A fitted model's guesses for possibly hypothetical materials (not simulated directly).

Formula  Space group  System  Method  Remark  Result
ScPd/ZnO(0001̄) interface  -  -  ML-r²SCAN with HSE06 band edges  this method failed a lab check  electron barrier -0.04 eV
monolayer arsenene on Bi(01-12)  -  -  ML-r²SCAN+rVV10 with HSE06 band edges  this method failed a lab check  electron barrier 0.70 eV
Zr₂Ir₂BiAs  Pm, #6  -  ML-r2SCAN meta-GGA  -  electron effective mass 0.120 m_e
Ra₂CaCo₉O₁₅ (112̄0) surface  P3, #143  from the bulk band edges  ML-r²SCAN+U  -  ionization potential 5.22 eV